Neither calculated nor measured, every value below is a machine-learned model's estimate of what the named method would find. Some random noise has been added.

What does ML-predicted DFT-HSE06 give for the Eb for neutral defects (positive if bound) of the hafnium–gallium complex (Hfᵢ–Ga(Ge)) in zinc-blende SiGe (an ordered alloy)? 1.6 eV.
For the complex formed when interstitial Na joins the vacancy-centred B2V cluster in diamond-cubic Ge (Fd-3m), the ML-predicted DFT-HSE06 attachment energy (one extra neutral interstitial joining a neutral cluster, positive if bound) is about 3.0 eV.
Result for Cu on Ge's site next to interstitial Co in diamond-cubic Ge (Fd-3m), ML-predicted DFT-HSE06 level, pair binding energy (neutral pair from neutral constituents, positive if bound): 1.7 eV.
Density functional theory with ML-predicted DFT-HSE06 puts the association energy (neutral defects, positive if bound) for a Sr–F defect pair (Sr_Ge–Fᵢ) in zinc-blende SiGe (long-range-ordered alloy) at 2.34 eV.
ML-predicted DFT-HSE06 incremental interstitial binding energy for a monovacancy with three Mg substituted in its first shell in Si with an extra Co atom between lattice sites attached (remark: all defects neutral): 2.62 eV.
Applied to zinc at an interstitial site adjacent to a substitutional lithium impurity in diamond-cubic germanium (Fd-3m), ML-predicted DFT-HSE06 gives the binding energy (positive if they attract) (between neutral defects) as 2.56 eV.
Our ML-predicted DFT-HSE06 estimate of the binding energy (positive if they attract) (between neutral defects) for Mg on Ge's site next to vanadium on Ge's site in zinc-blende SiGe (F-43m, an ordered alloy) is 1.6 eV.
The table lists the ML-predicted DFT-HSE06 interstitial-to-cluster binding energy for the complex formed when a single Ag interstitial joins a dopant-vacancy complex of composition Al4V in diamond-cubic germanium (remark: all defects neutral) as about 2.8 eV.
The table lists the ML-predicted DFT-HSE06 trapping energy (energy released when the neutral cluster binds one more neutral interstitial) for a complex of one vacancy and one Se on adjoining lattice sites in α-Ge after capturing Cu at an interstitial site as 3.6 eV.
The ML-predicted DFT-HSE06 functional places the total vacancy-dopant binding energy for a vacant site bordered by three P and one Ga in substitutional positions in silicon (Si) (remark: all defects neutral) at about 6.6 eV.
